Calculated results with some random noise added

When interstitial Zr in the +2 charge state in BeO (wurtzite) is calculated with approximate r2SCAN (remark: If the spin changes on the way, to 2 unpaired electrons, the barrier in r2SCAN could be as low as 1.98 eV), the migration barrier (within the (0 0 1) plane) is 2.42 eV.